Neural-network predictions for real and hypothetical materials (not first-principles results):

With ML-r²SCAN, we obtain for Pd₃V₁₃ (#38) an interband ε2 (0.75 eV) of 85.